These calculated values have been blurred a little, so none is exact

1. wurtzite GaN (P63mc), Zn on Ga's site next to a vacancy of Ga: approximate HSE06 (remark: Zn_Ga–v_Ga(-4) may not be converged; Zn_Ga–v_Ga can rearrange into a lower defect) transition level above valence band (-3/-4) 3.25 eV
2. polar orthorhombic HfO2, Ti_Hf-H_i complex: approximate HSE06 energy of the -2/-3 transition above the valence band top 5.29 eV
3. monoclinic ZrO2, fluorine atom at an interstitial site beside germanium at a zirconium site: approximate HSE06 (remark: Ge_Zr–F_i can rearrange into a lower defect) E(-1/-3) − E_VBM 3.66 eV